formula  space group  case  theory  ionization energy [eV]
CaGa2Ge2O8  P-3, no. 147  (10-11) surface plane, from the bulk band edges  ML-r2SCAN meta-GGA  8.1